## ordered Ga<sub>0.2</sub>Al<sub>0.8</sub>As (Imm2), (100)-oriented surface
ML-RPBE results
adsorption energy of OH by RPBE: -0.08 eV

## Nb<sub>5</sub>W<sub>4</sub> (P-3m1), (01-13)-oriented surface
an ML model of the study of adsorption in HSE06 (starting from r2SCAN's structures) results
adsorption energy of O by HSE06: -2.37 eV

## Cr4Mg (I4/m), (121) surface
an ML model of the study of adsorption in HSE06+D4 (starting from r2SCAN's structures) results
adsorption energy of O by HSE06+D4: -2.30 eV

## Zr4C3Cl2 (P-3m1), (10-12) surface
ML-RPBE results
adsorption energy of H by RPBE: -0.21 eV

## Ca<sub>2</sub>Rh<sub>3</sub>Au (R-3m), (0001)-oriented surface
ML-RPBE results
adsorption energy of H by RPBE: -0.63 eV

## Y<sub>5</sub>Te<sub>2</sub>Sb (I4/mcm), (101)-oriented surface
ML-RPBE results
adsorption energy of OH by RPBE: -2.52 eV

## Sr<sub>2</sub>Ca<sub>3</sub>Si<sub>2</sub>N<sub>6</sub> (C2/m), (001)-oriented surface
ML-RPBE results
adsorption energy of C by RPBE: 3.36 eV

## NbGeTe<sub>3</sub> (P-31m), (11-22)-oriented surface
an ML model of the study of adsorption in HSE06+D4 (starting from r2SCAN+rVV10's structures) results
adsorption energy of CO by HSE06+D4: -0.68 eV